Estimates for ideal, clean interfaces

crystal & method & interface separation energy [J/m2] \\
\hline
tetragonal Sn(101) with a cubic Rh(100) overlayer & ML-r²SCAN+rVV10 & 3.8 \\
orthorhombic LaInO₃(100) with a cubic Rb₂Se(110) overlayer & ML-r²SCAN+rVV10 & 0.9 \\